Estimates, from a fitted model

Columns: ML-estimated linear coefficient of thermal expansion [10⁻⁶ K⁻¹]; ML-estimated thermal conductivity κ [W/(m K)]
Na3CrNO3 = 24.1, 2.2
Cs3Ho5P6O24 = 12.3, 1.7
Ga0.02Al0.982Fe0.003HO2 = 9.1, 9
Zr2CdC = 8.1, 25
PbO3 = 13.1, 3.7
Yb0.3Ir3.6Pd0.4Sb12 = 8.6, 3.9
Ca3CeP3 = 13.4, 2.2
TlAlTe2 = 14.0, 0.61
CaSeO3 (#5) = 17.8, 2.2
Ni2FeF6 = 10.9, 4.8
Sm3TiPdF15 = 11.8, 1.3
BaMg(GeO3)2 = 9.4, 2.7
Zr6TiSiGe2C4 = 8.2, 21
Mn0.97Mg0.02Ca0.01Si0.96Ge0.04O3 = 9.2, 2.7
SrMn2O5 = 8.8, 3.5
Yb4H2O7 = 9.8, 3.5